Estimates for ideal, clean interfaces

Compound & Functional & Remark & Interfacial work of separation [J/m^2] \\
\hline
Pm-3n V3Si(110) on Fm-3m Pt(110) & ML-predicted r2SCAN+rVV10 & - & 7 \\
AgMg(110) on BeAl2O4(100) (olivine structure) & ML-predicted r2SCAN+rVV10 & this method failed a lab check: a work of adhesion's change between two substrates & 2 \\
ZrRu(100) grown on ZrB$_{12}$(100) & ML-predicted r2SCAN+rVV10 & - & 4.6 \\
Ti$_{2}$O(01$\bar{1}$1) grown on KCuO$_{2}$(010) & ML-predicted r2SCAN+rVV10 & this method failed a lab check: work of separation & 4.6 \\
CaAgAs(10$\bar{1}$0) grown on zinc-blende BN(110) & ML-predicted r2SCAN+rVV10 & - & 1 \\
Fm-3m MgO(100) on Fm-3m LiF(100) & ML-predicted r2SCAN+rVV10 & - & 0.4 \\
P-3m1 Co2AlSi2(01-11) on P63/mmc ScTe(10-11) & ML-predicted r2SCAN+rVV10 & - & 2.2 \\
V(100) grown on NbRu(101) & ML-predicted r2SCAN+rVV10 & - & 4.5 \\
WSi$_{2}$(001) grown on NaCl(110) & ML-predicted r2SCAN+rVV10 & this method failed a lab check: work of separation & 0.5 \\
LaPb$_{3}$(111) grown on YGe$_{3}$(001) & ML-predicted r2SCAN+rVV10 & - & 1.4 \\
Na(110) grown on MoN(11$\bar{2}$0) & ML-predicted r2SCAN+rVV10 & - & 1.4 \\
TaNi$_{3}$(100) grown on Ni$_{3}$Si(110) & ML-predicted r2SCAN+rVV10 & - & 4.5 \\
Cs$_{2}$ZrCl$_{6}$(110) grown on InAs(110) & ML-predicted r2SCAN+rVV10 & - & 0.2 \\
P63/m Nb3Te4(10-10) on Fm-3m Ag(100) & ML-predicted r2SCAN+rVV10 & - & 1.3 \\
Pnnm CrB4(101) on P4/nmm CaHCl(001) & ML-predicted r2SCAN+rVV10 & this method failed a lab check: work of separation & 0.6 \\
BaH$_{2}$(001) grown on Ge(100) & ML-predicted r2SCAN+rVV10 & - & 1.3 \\